These calculated values have been blurred a little, so none is exact

## h-BN in P63/mmc, 1NN complex of the H interstitial with a single B vacancy
approximate HSE06 results
remark: v_B can rearrange into a lower defect
binding energy (positive if they attract) (v_B(-1) + H_i(0) → v_B–H_i(-1)): 5.24 eV

## low quartz (SiO2), C_Si-O_i complex
approximate HSE06 results
binding energy (positive if they attract) (C_Si(0) + O_i(0) → C_Si–O_i(0)): 1.08 eV